Machine-learning estimates, not calculations

surrogate HSE06 gives calcium in place of one hafnium atom paired with cadmium at a hafnium site in Hf0.5Zr0.5O2 in hafnia's polar orthorhombic form, with Hf and Zr in alternate (001) planes (remark: shallow levels aren't counted) a transition level below conduction band (+1/0) of 5.1 eV.
ML-predicted HSE06 gives Si on the Al sublattice and Sb substituting for Al on neighbouring sites in θ-Al2O3 an equilibrium binding energy at the valence band's top of -0.9 eV.